Estimated by a model fitted to DFT

crystal; method; work of separation [J/m²]
Im-3m Mo(100) on Pm-3m LaPd3(100); ML-r2SCAN+rVV10; 4.19
Pnnm Zr2Se (010)/P2_1/m TaSe3 (10-1) junction; ML-r2SCAN+rVV10; 2.81
Pnma Ir2Si (001)/Fm-3m LuS (100) junction; ML-r2SCAN+rVV10; 2.84
P6_3/mmc Zr (10-11)/P6_3/mmc Os (10-11) junction; ML-r2SCAN+rVV10; 5.55